{"formula": "GaSb/InAlSb (In fraction 0.0625) heterojunction, coherently strained to (001)-oriented In0.375Al0.4375Ga0.1875Sb", "xc": "ML-HSE06 + SOC", "remark": "this method failed a lab check", "electron barrier from the first layer into the second [eV]": 0.64}
{"formula": "MgSSe (Se fraction 0.625)/GaSb heterojunction, coherently strained to (001)-oriented GaSb", "xc": "ML-HSE06 + SOC", "remark": "this method failed a lab check", "electron barrier from the first layer into the second [eV]": -0.30}
{"formula": "In0.5Al0.25Ga0.25As/AlAsSb (Sb fraction 0.8125) heterojunction, coherently strained to (110)-oriented GaSb", "xc": "ML-HSE06 + SOC", "remark": "this method failed a lab check", "electron barrier from the first layer into the second [eV]": 1.22}
{"formula": "Al0.4375Ga0.5625As0.9375Sb0.0625/In0.5Al0.5P on InP(001)", "xc": "ML-HSE06 + SOC", "remark": "this method failed a lab check", "electron barrier from the first layer into the second [eV]": -0.01}
{"formula": "In0.1875Al0.1875Ga0.625P/Al0.8125Ga0.1875As0.1875P0.8125 heterojunction, coherently strained to (001)-oriented In0.125Ga0.875As", "xc": "ML-HSE06 + SOC", "remark": "this method failed a lab check", "electron barrier from the first layer into the second [eV]": -0.27}
{"formula": "In0.875Ga0.125As/In0.1875Al0.8125As0.875P0.125 on InP(110)", "xc": "ML-HSE06 + SOC", "remark": "this method failed a lab check", "electron barrier from the first layer into the second [eV]": 0.86}
{"formula": "In0.0625Al0.9375As0.3125Sb0.6875/In0.8125Al0.1875P0.6875Sb0.3125 heterojunction, coherently strained to (001)-oriented InP0.5625Sb0.4375", "xc": "ML-HSE06 + SOC", "remark": "this method failed a lab check", "electron barrier from the first layer into the second [eV]": -0.60}
{"formula": "InGaAs (In fraction 0.375)/InAlP (In fraction 0.75) heterojunction, coherently strained to (001)-oriented Ge", "xc": "ML-HSE06 + SOC", "remark": "this method failed a lab check", "electron barrier from the first layer into the second [eV]": 0.55}
{"formula": "CdMgS (Cd fraction 0.5625)/MgS heterojunction, coherently strained to (001)-oriented MgS", "xc": "ML-HSE06 + SOC", "remark": "this method failed a lab check", "electron barrier from the first layer into the second [eV]": 0.97}
{"formula": "GaSb/Al0.6875Ga0.3125As on GaAs0.8125Sb0.1875(001)", "xc": "ML-HSE06 + SOC", "remark": "this method failed a lab check", "electron barrier from the first layer into the second [eV]": -0.02}
{"formula": "AlAsSb (Sb fraction 0.875)/InAsP (P fraction 0.5) heterojunction, coherently strained to (001)-oriented In0.6875Al0.3125P", "xc": "ML-HSE06 + SOC", "remark": "this method failed a lab check", "electron barrier from the first layer into the second [eV]": -0.58}
{"formula": "Hg0.5Zn0.125Mg0.375S0.375Se0.5Te0.125/AlAsSb (Sb fraction 0.625) heterojunction, coherently strained to (001)-oriented InAs", "xc": "ML-HSE06 + SOC", "remark": "this method failed a lab check", "electron barrier from the first layer into the second [eV]": 1.06}
{"formula": "GaAs0.5625Sb0.4375/Al0.875Ga0.125As on GaAs(001)", "xc": "ML-HSE06 + SOC", "remark": "this method failed a lab check", "electron barrier from the first layer into the second [eV]": -0.02}
{"formula": "GaSb/Al0.5Ga0.5As0.3125Sb0.6875 heterojunction, coherently strained to (001)-oriented In0.75Al0.25As", "xc": "ML-HSE06 + SOC", "remark": "this method failed a lab check", "electron barrier from the first layer into the second [eV]": 0.14}
{"formula": "ZnMgTe (Zn fraction 0.625)/In0.8125Ga0.1875As0.875Sb0.125 heterojunction, coherently strained to (001)-oriented GaSb", "xc": "ML-HSE06 + SOC", "remark": "this method failed a lab check", "electron barrier from the first layer into the second [eV]": -1.58}
{"formula": "ZnCdSe (Zn fraction 0.375)/In0.875Al0.125As0.6875P0.3125 heterojunction, coherently strained to (001)-oriented GaSb", "xc": "ML-HSE06 + SOC", "remark": "this method failed a lab check", "electron barrier from the first layer into the second [eV]": -0.14}